These calculated values have been blurred a little, so none is exact

Sc on Hf's site next to Si on Hf's site in monoclinic HfO2 (P21/c) was studied in approximate DFT-HSE06 (remark: some electrons of Sc_Hf–Si_Hf(-3) may be the host's own), where its (2-/3-) level relative to the valence band maximum equals 5.47 eV.